compound, functional, remark, n-type barrier height [eV]
"Co2Si/Si(001), with Pt segregated at the interface", ML-r2SCAN with HSE06 band edges, this method failed a lab check, 0.71
CuS2/H-terminated diamond(001), ML-r2SCAN with HSE06 band edges, this method failed a lab check, 4.91
MgAu/CdTe(001), ML-r2SCAN with HSE06 band edges, this method failed a lab check, 0.17
PdGe/diamond(001), ML-r2SCAN with HSE06 band edges, this method failed a lab check, 4.56
PtSi/3C-SiC(110), ML-r2SCAN with HSE06 band edges, this method failed a lab check, 0.65
MgCu2/Si(001), ML-r2SCAN with HSE06 band edges, this method failed a lab check, 0.38
Hf5Sn3 on ZnSe(110), ML-r2SCAN with HSE06 band edges, this method failed a lab check, 0.55
Zr2Rh/InAs(001), ML-r2SCAN with HSE06 band edges, this method failed a lab check, -0.48
Sc3Si5/AlN(10-10), ML-r2SCAN with HSE06 band edges, this method failed a lab check, 2.30
"EuSi2 on Si(001), with segregated Sn", ML-r2SCAN with HSE06 band edges, this method failed a lab check, 0.51
CoAl/F-terminated diamond(001), ML-r2SCAN with HSE06 band edges, this method failed a lab check, 1.32
CaAl2/4H-SiC(0001), ML-r2SCAN with HSE06 band edges, this method failed a lab check, 1.18
NiBi2/CdSe(10-10), ML-r2SCAN with HSE06 band edges, this method failed a lab check, 0.02
CuAl/CdS(10-10), ML-r2SCAN with HSE06 band edges, this method failed a lab check, 0.07
NiP on InAlAs2(001), ML-r2SCAN with HSE06 band edges, this method failed a lab check, 0.64
Y3Ge5/O-terminated diamond(001), ML-r2SCAN with HSE06 band edges, this method failed a lab check, 3.70
ScPd/GaSb(001), ML-r2SCAN with HSE06 band edges, this method failed a lab check, 0.18
YIr2/N-terminated diamond(110), ML-r2SCAN with HSE06 band edges, this method failed a lab check, 2.90
TiNi on AlGaN2(000-1), ML-r2SCAN with HSE06 band edges, this method failed a lab check, 1.33
Cr/AlGaN2(0001), ML-r2SCAN with HSE06 band edges, this method failed a lab check, 1.46
TaAl3 on Ge(110), ML-r2SCAN with HSE06 band edges, this method failed a lab check, 0.50
ZrBi on InGaP2(110), ML-r2SCAN with HSE06 band edges, this method failed a lab check, 0.72
WNi4/diamond(001), ML-r2SCAN with HSE06 band edges, this method failed a lab check, 4.43
Pt5Ga3/diamond(001), ML-r2SCAN with HSE06 band edges, this method failed a lab check, 4.63